Surrogate-model predictions

Crystal	Case	Method	Remark	Result
Hf0.5Zr0.5O2 in hafnia's polar orthorhombic form, with Hf and Zr in alternate (001) planes	complex of Mn occupying one Zr site and Mn substituting for Zr at nearest-neighbour separation	estimated HSE06	shallow levels aren't counted	transition level above valence band (-1/-2) 2.14 eV
β-Ga2O3	Ca on Ga's site next to interstitial Na	ML-estimated HSE06	shallow levels aren't counted	+1/0 level relative to the VBM 0.5 eV